# Predictions of a model fitted to DFT for possibly hypothetical materials (not calculations)

[ML-r2SCAN+rVV10 with HSE06 band edges] orthorhombic HfSi(210) deposited on rhombohedral Al2O3(11-23) (remark: this method failed a lab check): electron barrier = 4.02 eV